Output of a DFT surrogate (not simulated directly).

compound, symmetry, system, theory, remark, result
amorphous Al49C46H5 at 2.496 g/cm³, -, -, ML-r2SCAN+rVV10, a learned potential made the glass, modulus of elasticity 219 GPa
Hf2CoPd, Fm-3m, (100) surface, ML-RPBE, -, ΔE_OOH* (RPBE) 1.91 eV
(10-12)-oriented Bi9La2Sb6As3 surface, "P-6m2, hexagonal", -, ML-r2SCAN+rVV10, -, vacuum work function 4.17 eV
Mg, Fm-3m, dilute V solute, ML-DFT-r2SCAN, -, solution energy relative to the elemental solute 0.93 eV
(10-11)-oriented Sr2H3Br surface, "P-3m1, trigonal", -, ML-DFT-r2SCAN, -, valence band maximum below the vacuum level 4.18 eV
palladium(111) on BaO-terminated barium stannate (001) (cubic perovskite structure), -, -, ML-r2SCAN+rVV10 with HSE06 band edges, -, φBn 0.45 eV
cadmium fluoride (111)/Ag5SbS4(110) heterointerface, -, -, ML-r2SCAN+rVV10 with HSE06 band edges, -, VBO (film relative to the substrate) -3.48 eV
SmInO3, Pnma, -, ML-DFT-r2SCAN, without LO-TO splitting, ω_max(Γ) 628 cm⁻¹
ZrCdSe, "P-3m1, trigonal", -, ML-DFT-PBEsol, -, compression modulus 61 GPa
AgLuO3, "P2_1/c, monoclinic", -, ML-r2SCAN+U, -, formation energy per atom -2.02 eV per atom
SiTe2, I-42d, Sb on Te's site, "an ML model of the study of a defect (r2SCAN+rVV10, against HSE06's band edges)", further charges may be stable, mid-gap defect formation energy in the most favourable chemical-potential limit 1.05 eV
non-crystalline Si19.8Al14.1La2.2O64, -, -, ML-DFT-r2SCAN, a learned potential made the glass, energy of formation (E_form) -3.04 eV per atom
InSiAs, "Imm2, orthorhombic", H at an interstitial site (H_i), "an ML model of the study of a defect (r2SCAN+rVV10, against HSE06's band edges)", further charges may be stable, mid-gap defect formation energy in the most favourable chemical-potential limit 1.59 eV
HgLiAgSiSe4, "I-4, tetragonal", "Cd at the Li position (Cd_Li), at the defect's most favorable μ limit", ML-r2SCAN with HSE06 band edges, further charges may be stable, defect formation enthalpy with the Fermi energy at midgap 0.04 eV
MgCa4O5, "R-3m, rhombohedral", Li at an interstitial site (Li_i), "an ML model of the study of a defect (r2SCAN, against HSE06's band edges)", further charges may be stable, mid-gap defect formation energy in the most favourable chemical-potential limit 0.29 eV
ZnMnO5V, "C2/c, monoclinic", -, ML-r2SCAN+U and HSE06, -, ε(0) 14.8